Estimates, from a fitted model

GeC is associated with an ML-estimated thermal conductivity κ of 1100 W/m·K.
Ba₀.₉Sn₀.₁Te is associated with an ML-estimated thermal conductivity κ of 1.4 W/m·K.
Cs₃As₇Pb₂O₂₁ [P1̄, #2] is associated with an ML-estimated thermal conductivity κ of 1.1 W/m·K.
BiNaSO [P4/nmm, #129] is associated with an ML-estimated thermal conductivity κ of 2.0 W/m·K.